At the ML-r2SCAN+rVV10 level, MnRh₃Sb₄ (space group C2/m) shows a permittivity at 633 nm (ε2) of 18.8. According to ML-r²SCAN, Co₄Cu₂FeRhY₁₂ (space group P-43m) has a permittivity at 633 nm (ε2) of 19.6.